Estimates for ideal, clean interfaces

cubic ZrW₂(111)/hexagonal ZnO(10-10) interface / estimated r2SCAN+rVV10 (remark: this method failed a lab check: work of separation) / ideal work of separation (W_sep) 2.94 J/m2
cubic YSb(100)/cubic HoRh(110) interface / estimated r2SCAN+rVV10 / ideal work of separation (W_sep) 1.67 J/m2
tetragonal MnIr(110)/rhombohedral RbSmS₂(10-11) interface / estimated r2SCAN+rVV10 (remark: this method failed a lab check: work of separation) / ideal work of separation (W_sep) 1.31 J/m2
Pm-3m ThTe(111) on P63/m Ti3Se4(10-10) / estimated r2SCAN+rVV10 / ideal work of separation (W_sep) 2.02 J/m2
Be(0001)/KCl(110) (rock salt structure) stack / estimated r2SCAN+rVV10 (remark: this method failed a lab check: a work of adhesion's change between two substrates) / separation work 0.37 J/m2
P6/mmm LaZn5(0001) on C2/c Nb2O5(100) / estimated r2SCAN+rVV10 (remark: this method failed a lab check: work of separation) / ideal work of separation (W_sep) 1.46 J/m2
Pm-3m NdCd(110) on R3m BaTiO3(11-20) / estimated r2SCAN+rVV10 (remark: this method failed a lab check: work of separation) / ideal work of separation (W_sep) 2.18 J/m2
C2/m TiO(201) on I4/m Ti4O5(101) / estimated r2SCAN+rVV10 / ideal work of separation (W_sep) 2.54 J/m2
Cu(001)/PdSi(111) (MnP structure) stack / estimated r2SCAN+rVV10 (remark: this method has passed no lab check, and failed one on pairs that react) / separation work 2.82 J/m2
orthorhombic PdGe(011)/orthorhombic YCrO₃(001) interface / estimated r2SCAN+rVV10 (remark: this method failed a lab check: work of separation) / ideal work of separation (W_sep) 1.28 J/m2
tetragonal In(001)/cubic TiRe(110) interface / estimated r2SCAN+rVV10 / ideal work of separation (W_sep) 2.9 J/m2
cubic V₃Sn(110)/orthorhombic Sr₂Nb₂O₇(010) interface / estimated r2SCAN+rVV10 (remark: this method failed a lab check: work of separation) / ideal work of separation (W_sep) 2.43 J/m2